AlCr8Sb7Se24 in Pmm2, No. 25 (temp. 300 K) was studied in ML-r2SCAN, where its isotopically pure lattice thermal conductivity equals 2.5 W/(m K).

Within ML-r²SCAN+U, NbCo2F8 in C2/m, No. 12 (temp. 300 K) is found to have an isotopically pure lattice thermal conductivity of 2.8 W/(m K).

RbBiS2 in R-3m, No. 166 (temp. 300 K) was studied in ML-r²SCAN+rVV10, where its isotopically pure lattice thermal conductivity equals 1.7 W/(m K).

Within ML-r²SCAN+U, NiTi2O5 in C2/c (at 300 K) is found to have an isotopically pure lattice thermal conductivity of 8 W/(m K).

SrHg2P2 in P-3m1, No. 164 (temp. 300 K) was studied in ML-r2SCAN, where its isotopically pure lattice thermal conductivity equals 1.7 W/(m K).

Within ML-r2SCAN, Ag2GaAlSe4 in I-4 (at 300 K) is found to have an isotopically pure lattice thermal conductivity of 0.7 W/(m K).

SrRh2F8 in P4/mcc, No. 124 (temp. 300 K) was studied in ML-r2SCAN, where its isotopically pure lattice thermal conductivity equals 2.4 W/(m K).

chromium(III) oxide (Cr2O3) in Pbcn, No. 60 (temp. 300 K) was studied in ML-r²SCAN+U, where its isotopically pure lattice thermal conductivity equals 37 W/(m K).

Sr2ScAlS5 in Cmc21, No. 36 (temp. 300 K) was studied in ML-r²SCAN+rVV10, where its isotopically pure lattice thermal conductivity equals 2.8 W/(m K).

Mg16SiSn7Ge8As32 in Imma, No. 74 was studied in ML-r2SCAN, where its mean lattice thermal conductivity with one isotope of each element at 300 K by the Boltzmann equation in r2SCAN equals 8 W/(m K).

Ra2CeO4 in P21 (temperature: 300) was studied in ML-r2SCAN, where its mean lattice thermal conductivity with one isotope of each element at 300 K by the Boltzmann equation in r2SCAN equals 1.4 W/(m K).

RbSnGeSiP3 in C2/m, No. 12 (temperature: 300) was studied in ML-r²SCAN+rVV10, where its mean lattice thermal conductivity with one isotope of each element at 300 K by the Boltzmann equation in r2SCAN equals 2.0 W/(m K).

Ba3Sb2P4 in Cc, No. 9 (temp. 300 K) was studied in ML-r2SCAN, where its isotopically pure lattice thermal conductivity equals 0.9 W/(m K).

Within ML-r2SCAN, Zn5Se4Te in I-4, No. 82 (temperature: 300) is found to have a mean lattice thermal conductivity with one isotope of each element at 300 K by the Boltzmann equation in r2SCAN of 13 W/(m K).

Within ML-r2SCAN, NaNi2O4 in Pc, No. 7 (temp. 300 K) is found to have an isotopically pure lattice thermal conductivity of 8 W/(m K).

Ra4Zr3TiO12 in P4/mmm, No. 123 (temperature: 300) was studied in ML-r²SCAN+D4, where its mean lattice thermal conductivity with one isotope of each element at 300 K by the Boltzmann equation in r2SCAN equals 4 W/(m K).

ZnGa4As4Te in R3m, No. 160 (temp. 300 K) was studied in ML-r2SCAN, where its isotopically pure lattice thermal conductivity equals 18 W/(m K).

Within ML-r2SCAN, MgBi4O9 in P2/c, No. 13 is found to have a mean lattice thermal conductivity with one isotope of each element at 300 K by the Boltzmann equation in r2SCAN of 1.7 W/(m K).

Within ML-r2SCAN, Li8TiO6 in P63cm is found to have a mean lattice thermal conductivity with one isotope of each element at 300 K by the Boltzmann equation in r2SCAN of 7 W/(m K).

Within ML-r²SCAN+rVV10, actinium tribromide (AcBr3) in P63/m, No. 176 (temp. 300 K) is found to have an isotopically pure lattice thermal conductivity of 1.8 W/(m K).

Within ML-r²SCAN+rVV10, AgIn3P2Se2 in P-4m2, No. 115 (temp. 300 K) is found to have an isotopically pure lattice thermal conductivity of 1.6 W/(m K).

Within ML-r²SCAN+rVV10, Sr2SnSe2S2 in P21/m, No. 11 (temp. 300 K) is found to have an isotopically pure lattice thermal conductivity of 0.8 W/(m K).

PdGeS3 in C2/m, No. 12 (temp. 300 K) was studied in ML-r²SCAN+rVV10, where its isotopically pure lattice thermal conductivity equals 16 W/(m K).

Li2Ga12PdSe12S8 in P21, No. 4 (temp. 300 K) was studied in ML-r²SCAN+rVV10, where its isotopically pure lattice thermal conductivity equals 3 W/(m K).

cadmium germanium arsenide (CdGeAs2) in I-42d, No. 122 (temperature: 300) was studied in ML-r2SCAN, where its mean lattice thermal conductivity with one isotope of each element at 300 K by the Boltzmann equation in r2SCAN equals 7 W/(m K).

Within ML-r2SCAN, Sr4Ca3Al2F20 in P21, No. 4 (temp. 300 K) is found to have an isotopically pure lattice thermal conductivity of 1.1 W/(m K).

tin niobate (SnNb2O6) in R3m, No. 160 (temp. 300 K) was studied in ML-r2SCAN, where its isotopically pure lattice thermal conductivity equals 1.4 W/(m K).

CsZr4S4(AsS4)3 in P-42m, No. 111 (temperature: 300) was studied in ML-r2SCAN, where its mean lattice thermal conductivity with one isotope of each element at 300 K by the Boltzmann equation in r2SCAN equals 0.7 W/(m K).

Within ML-r2SCAN, CuAlSSe in I212121, No. 24 (temp. 300 K) is found to have an isotopically pure lattice thermal conductivity of 5 W/(m K).

Gd2ZrUBi2S10 in P21/c, No. 14 (temp. 300 K) was studied in ML-r²SCAN+rVV10, where its isotopically pure lattice thermal conductivity equals 1.4 W/(m K).

Ga2SiS5 in P1, No. 1 was studied in ML-r2SCAN, where its mean lattice thermal conductivity with one isotope of each element at 300 K by the Boltzmann equation in r2SCAN equals 7 W/(m K).

NaKTe in P4/nmm, No. 129 was studied in ML-r²SCAN+rVV10, where its mean lattice thermal conductivity with one isotope of each element at 300 K by the Boltzmann equation in r2SCAN equals 2.0 W/(m K).